Q: What does ML-r2SCAN meta-GGA give for a-SiO2/a-HfO2 (oxide layer: 75% La + 25% Sc) (remark: a learned potential made the glass; this method failed a lab check; the HfO2 is largely crystalline)?
A: The threshold shift is -0.540 V.

Q: What does ML-r²SCAN, quasi-harmonic to first order give for Ti2TaB6 (space group P6/mmm)?
A: The mean linear thermal expansion at 300 K by r2SCAN is 5.6 10⁻⁶/K.